Machine-learning estimates, not calculations

zinc-blende GaSb, H_i-O_i complex by ML-estimated HSE06 -> binding energy in the neutral charge state 0.38 eV